Properties predicted by machine learning for real and hypothetical materials (not calculations):

Crystal; Symmetry; System; Theory; Remark; Result
hexagonal ordered Ba₀.₅Sr₀.₅HfTe₂; P6₃/mmc; -; ML-DFT (r2SCAN); -; estimated band gap 0.00 eV
αII-vanadium oxyphosphate; -; O-site Cl (Cl_O); ML-DD-RSH-CAM; further charges may be stable; transition level above valence band (+1/0) 1.62 eV
ScCd on amorphous ZrO2; -; -; ML-DFT (r2SCAN); "a learned potential made the glass; this method failed a lab check"; effective work function 3.60 eV
monoclinic Bi₂P₄O₁₃; C2/c; H interstitial defect (Hᵢ), defect formation energy minimized over growth conditions; ML-r2SCAN with HSE06 band edges; further charges may be stable; formation energy with Fermi level in mid gap 0.93 eV
Te7SnTa16O48; P-1; -; ML-r2SCAN+U; -; estimated band gap 1.62 eV
Fe₈₃B₆Ti₅Hf₆ glass; -; -; ML-DFT (r2SCAN); a learned potential made the glass; formation energy 0.06 eV/atom
monolayer ZrSe2 on TiN(110); -; -; ML-r2SCAN+rVV10 with HSE06 band edges; this method failed a lab check; electron barrier 0.21 eV
CdS0.0625Te0.9375/CdTe on CdTe(001); -; -; ML-HSE06+SOC; this method failed a lab check; electron barrier from the first layer into the second 0.10 eV
triclinic Ca₂H₃Br(010) surface; P1; -; ML-DFT (r2SCAN); -; ionization potential 5.04 eV
tetragonal AuMgAlS₄; I4̄; -; ML-HSE06, on the structure from r2SCAN; -; electronic permittivity 5.73
tetragonal SrAlIn₂Fe(110) surface; I4mm; -; ML-DFT (r2SCAN); -; work function 3.65 eV
tetragonal Ba₃NiO₄; P4/nbm; neutral Ba vacancy (V_Ba), μ_Ba at the Ba-rich limit; ML-r2SCAN+U; -; formation energy 6.22 eV
CaSO₄(100) [Cmcm]/NaTlO₂(101̄4) [R3̄m] heterojunction; -; -; ML-r2SCAN+rVV10 with HSE06 band edges; -; valence offset (film less substrate) -1.69 eV
RbLiUS3; Cmcm; -; ML-hybrid DFT (HSE06); -; estimated band gap 2.56 eV
tetragonal K₅Rb₄Br₉; I4/mmm; -; ML-HSE06 with spin-orbit coupling; -; estimated band gap 5.43 eV
triclinic C₂₈K₃₇N₃O₉; P1; -; ML-r2SCAN+rVV10; -; electron effective mass 2.61 m_e
InAlN (In content 37.5%)/AlGaN (Al content 6.25%) heterostructure, pseudomorphic on HgO(0001); -; -; ML-HSE06+SOC; this method failed a lab check; electron barrier from the first layer into the second 0.21 eV
alpha-germanium(IV) nitride; -; N antisite on the Ge site (N_Ge); ML-r2SCAN with HSE06 band edges; further charges may be stable; transition level above valence band (0/-1) 2.56 eV
As₅₅Ge₈Te₂₆S₁₁ glass; -; -; ML-r2SCAN with HSE06's shift; "a learned potential made the glass; this method failed a lab check"; estimated Tauc gap 0.80 eV
monoclinic Ti₄PtAl; C2/m; -; ML-DFT (r2SCAN); -; plasma frequency 3.15 eV
tetragonal RaO₂(103) surface; I4/mmm; from the bulk band edges; ML-DFT (r2SCAN); -; ionization potential 3.61 eV
tetragonal Ca₂Cu₃Ga₄Al; P4̄m2; -; ML-DFT (r2SCAN); -; plasma frequency 5.97 eV
LaSc₀.₇₅In₀.₂₅O₃/SrHf₀.₂₅Sn₀.₇₅O₃ heterostructure, pseudomorphic on SrTiO₃(001); -; -; an ML model of a dielectric-dependent hybrid+SOC; this method failed a lab check; hole barrier from the first layer into the second 0.78 eV
film of AuGa₂ on ZnSe(001); -; -; ML-DFT (r2SCAN); -; interface energy 0.58 J/m²
monoclinic ordered Sc₃SiTe₀.₅S₁.₅; C2/m; -; ML-hybrid DFT (HSE06); -; estimated band gap 0.00 eV
monoclinic Cs₂KAu₃Bi₂; Cm; -; ML-hybrid DFT (HSE06); -; formation energy -0.40 eV/atom
In-doped Cu at 500 K; -; -; ML-DFT (r2SCAN); -; free energy of segregation to grain boundaries -0.56 eV
rhombohedral PdMn₃S₈; R3̄m; -; ML-r2SCAN+rVV10; -; shear modulus 22.0 GPa
chalcopyrite-ordered GaSb₀.₅As₀.₅; -; Sb-site B (B_Sb), defect formation energy minimized over growth conditions; ML-r2SCAN+rVV10 with HSE06 band edges; further charges may be stable; formation energy with Fermi level in mid gap 1.56 eV
Ti₃AlN(100) [Pm3̄m]/SrSn(001) [Cmcm] stack; -; -; ML-r2SCAN+rVV10; this method failed a lab check; work of separation 1.61 J/m²
Cu(001)/Sn-terminated CaSnO₃(010) (orthorhombic perovskite type) interface; -; -; ML-r2SCAN+rVV10 with HSE06 band edges; -; electron barrier 1.37 eV
film of IrSn on AlGaN₂(101̄0); -; -; ML-DFT (r2SCAN); -; interface energy 1.90 J/m²